Estimates, from a fitted model

Columns: ML-estimated thermal conductivity λ [W m⁻¹ K⁻¹]; ML-estimated enthalpy of formation [eV/at.]
C₂₇.₉₄Ba₀.₀₆H₁₈N₂O₂ is 3.68 0.02
Si3OP4 is 7.0 -0.68
SnPF is 5.5 -1.19
Cr₀.₉CuSn₁.₁S₄ is 1.26 -0.64
Cu₀.₈₈K₀.₀₉₅Ag₀.₀₀₅AlTe₂ is 2.65 -0.50
Zn₀.₄Mg₀.₆Se is 3.78 -1.24
Sc₆CoSe₂ is 2.97 -0.95
Mg₉Si₃Sb₄P₆ is 2.99 -0.50